Estimates, from a fitted model

For each compound: ML-estimated average atomic volume [Å³/atom]; ML-estimated melting point [K]
hexagonal Ba$_{3}$V$_{2}$Se$_{3}$S$_{4}$ (P6$_{3}$) is 26.8 1359
CuNi$_{5}$ is 11.03 1535
Ba$_{3}$LiRuO$_{6}$ is 15.29 1697
YPt$_{2}$In is 19.83 1837
monoclinic AgNiH$_{5}$C$_{2}$P$_{2}$O$_{6}$ (P2$_{1}$/c) is 10.61 726
CuHgSBr$_{0.1}$Cl$_{0.9}$ is 22.4 843